Surrogate-model predictions for known or invented materials (not calculations):

InAs/In0.5625Ga0.4375As, (110) orientation, at the in-plane lattice constant of GaAs0.625Sb0.375 by ML-HSE06 with spin–orbit coupling (remark: this method failed a lab check) → conduction band discontinuity ΔEc (positive if higher in the second layer) 0.11 eV
ZrNbInW intermetallic in Pm, No. 6 by ML-r2SCAN → shear modulus μ 53 GPa